Surrogate-model predictions

- monoclinic HfO2 (P21/c), nearest-neighbor pair of a Co_i interstitial and substitutional niobium on the hafnium sublattice: ML-predicted HSE06 (remark: shallow levels aren't counted) transition level above valence band (0/-1) 4.54 eV
- alpha-Al2O3, Ge on Al's site next to In on Al's site: estimated HSE06 pair binding energy for a Fermi level at the conduction band's bottom -0.33 eV
- monoclinic ZrO2 (P21/c), substitutional Na on the Zr site as a nearest neighbour of Hf at a site normally held by Zr: ML-estimated HSE06 equilibrium binding energy at the conduction band's bottom 0.04 eV